compound & symmetry & functional & remark & result \\
\hline
Mg2Zn11 & Pm-3 & ML-r²SCAN & - & G-modulus 45 GPa \\
trigonal MgBr$_{2}$(0001)/orthorhombic Sr$_{2}$Ge(100) stack & - & ML-r2SCAN+rVV10 & this method failed a lab check & W$_{sep}$ 0.2 J/m^2 \\
ZrSiO$_{4}$(100) (zircon structure) covered by TiAl(101) & - & ML-r2SCAN+rVV10 & this method failed a lab check & W$_{sep}$ 1.3 J/m^2 \\
orthorhombic lanthanum indium oxide (LaInO$_{3}$) & Imma, #74 & ML-r²SCAN & - & static k value 26 \\